# Approximate values from a learned model for possibly hypothetical materials

At the ML-r2SCAN with HSE06 band edges level, the Re2P–3C-SiC(110) interface (remark: this method failed a lab check) shows an n-type Schottky barrier height of 0.52 eV.

According to ML-r2SCAN with HSE06 band edges, the LaSi2–diamond(111) interface (remark: this method failed a lab check) has an n-type Schottky barrier height of 4.02 eV.

At the ML-r2SCAN with HSE06 band edges level, the V3Ge–AlN(0001) interface (remark: this method failed a lab check) shows an n-type Schottky barrier height of 2.20 eV.

According to ML-r2SCAN with HSE06 band edges, the Cd–ZnO(0001) interface (remark: this method failed a lab check) has an n-type Schottky barrier height of -0.32 eV.

At the ML-r2SCAN with HSE06 band edges level, the PtIn2–6H-SiC(0001) interface (remark: this method failed a lab check) shows an n-type Schottky barrier height of 1.30 eV.

At the ML-r2SCAN with HSE06 band edges level, the BaGe–6H-SiC(000-1) interface (remark: this method failed a lab check) shows an n-type Schottky barrier height of 1.94 eV.

According to ML-r2SCAN with HSE06 band edges, the CoSn2–ZnS(001) interface (remark: this method failed a lab check) has an n-type Schottky barrier height of 1.51 eV.

According to ML-r2SCAN with HSE06 band edges, the NbB–F-terminated diamond(100) interface (remark: this method failed a lab check) has an n-type Schottky barrier height of 0.94 eV.

At the ML-r2SCAN with HSE06 band edges level, Y5Sn3 on AlN(000-1) (remark: this method failed a lab check) shows an n-type Schottky barrier height of 2.48 eV.

According to ML-r2SCAN with HSE06 band edges, the TiIr3–AlN(0001) interface (remark: this method failed a lab check) has an n-type Schottky barrier height of 3.18 eV.

At the ML-r2SCAN with HSE06 band edges level, ZrRu2 on CdS(10-10) (remark: this method failed a lab check) shows an n-type Schottky barrier height of 0.05 eV.

At the ML-r2SCAN with HSE06 band edges level, the Cr3Si–Ge(100) interface (remark: this method failed a lab check) shows an n-type Schottky barrier height of 0.57 eV.

At the ML-r2SCAN with HSE06 band edges level, the Ba–ZnO(0001) interface (remark: this method failed a lab check) shows an n-type Schottky barrier height of -0.67 eV.

At the ML-r2SCAN with HSE06 band edges level, the NiB–AlP(001) interface (remark: this method failed a lab check) shows an n-type Schottky barrier height of 0.75 eV.

According to ML-r2SCAN with HSE06 band edges, the Yb3Si5–ZnO(0001) interface (remark: this method failed a lab check) has an n-type Schottky barrier height of -0.58 eV.

According to ML-r2SCAN with HSE06 band edges, the Os–AlGaN2(000-1) interface (remark: this method failed a lab check) has an n-type Schottky barrier height of 2.03 eV.

At the ML-r2SCAN with HSE06 band edges level, the GdSi2–InP(110) interface (remark: this method failed a lab check; 4f levels left out) shows an n-type Schottky barrier height of 0.27 eV.

According to ML-r2SCAN with HSE06 band edges, the Mo3Si–SiGe(100) interface (remark: this method failed a lab check) has an n-type Schottky barrier height of 0.67 eV.

According to ML-r2SCAN with HSE06 band edges, the LaPb3–O-terminated diamond(111) interface (remark: this method failed a lab check) has an n-type Schottky barrier height of 4.49 eV.

According to ML-r2SCAN with HSE06 band edges, the Mo3Os–O-terminated diamond(110) interface (remark: this method failed a lab check) has an n-type Schottky barrier height of 3.39 eV.

According to ML-r2SCAN with HSE06 band edges, TaGe2 on 3C-SiC(001) (remark: this method failed a lab check) has an n-type Schottky barrier height of 0.49 eV.

According to ML-r2SCAN with HSE06 band edges, the NbGa3–β-Ga2O3(100) interface (remark: this method failed a lab check) has an n-type Schottky barrier height of 0.53 eV.

At the ML-r2SCAN with HSE06 band edges level, the Sc5Si3–Si(111) interface, with interfacial Sn (remark: this method failed a lab check) shows an n-type Schottky barrier height of 0.21 eV.

At the ML-r2SCAN with HSE06 band edges level, the Cr–Si(100) interface (remark: this method failed a lab check) shows an n-type Schottky barrier height of 0.54 eV.

According to ML-r2SCAN with HSE06 band edges, the NbZn3–AlGaN2(000-1) interface (remark: this method failed a lab check) has an n-type Schottky barrier height of 2.49 eV.

At the ML-r2SCAN with HSE06 band edges level, the PdCoO2–CdTe(110) interface (remark: this method failed a lab check) shows an n-type Schottky barrier height of 0.45 eV.

According to ML-r2SCAN with HSE06 band edges, the Pd–SiGe(100) interface (remark: this method failed a lab check) has an n-type Schottky barrier height of 0.75 eV.

According to ML-r2SCAN with HSE06 band edges, the CuAl2–AlGaSb2(001) interface (remark: this method failed a lab check) has an n-type Schottky barrier height of 0.43 eV.

At the ML-r2SCAN with HSE06 band edges level, the TiRe–O-terminated diamond(100) interface (remark: this method failed a lab check) shows an n-type Schottky barrier height of 3.67 eV.

According to ML-r2SCAN with HSE06 band edges, the NbIr–GaN(000-1) interface (remark: this method failed a lab check) has an n-type Schottky barrier height of 0.62 eV.

At the ML-r2SCAN with HSE06 band edges level, the ScSe–β-Ga2O3(100) interface (remark: this method failed a lab check) shows an n-type Schottky barrier height of 0.09 eV.

According to ML-r2SCAN with HSE06 band edges, the HfGa3–Ge(111) interface (remark: this method failed a lab check) has an n-type Schottky barrier height of 0.56 eV.